Predictions of a model fitted to DFT:

Compound & Symmetry & Theory & Longitudinal sound velocity [km/s] \\
\hline
Cd5TeS4 & R3m & ML-r2SCAN+rVV10 & 3.88 \\
U2Zr2C3 & C2/m & ML-DFT-r2SCAN & 5.23 \\
trigonal La$_2$NBr$_2$ & P$\bar{3}$m1 & ML-r2SCAN+rVV10 & 3.27 \\
Tl3PaS4 & I-43m & ML-r2SCAN+rVV10 & 2.82 \\
Sr2TeS3 & Pmmn & ML-DFT-r2SCAN & 4.17 \\
tetragonal AlLi$_2$Si$_2$ & I4/mmm & ML-DFT-r2SCAN & 7.34 \\
Ti8YN6 & R-3 & ML-DFT-r2SCAN & 8.22 \\
Sr2Cu5Ga3 & P-4m2 & ML-DFT-r2SCAN & 4.03 \\
orthorhombic IrZn$_5$Y & Cmcm & ML-DFT-r2SCAN & 4.37 \\
rhombohedral Mg$_5$SiAs$_2$ & R$\bar{3}$m & ML-DFT-r2SCAN & 6.26 \\
orthorhombic VCu$_3$Y$_4$ & Pmm2 & ML-DFT-r2SCAN & 4.13 \\
trigonal Be$_5$SeS$_4$ & P3 & ML-r2SCAN+rVV10 & 8.04 \\
cubic SnAgNiCa & F$\bar{4}$3m & ML-DFT-r2SCAN & 3.98 \\
tetragonal Ga$_3$Y$_2$ & P4/m & ML-DFT-r2SCAN & 4.74 \\
Lu5Sn2O12 & C2/m & ML-DFT-r2SCAN & 5.48 \\
tetragonal ZnNiPd$_4$ & I4/mcm & ML-DFT-r2SCAN & 4.77 \\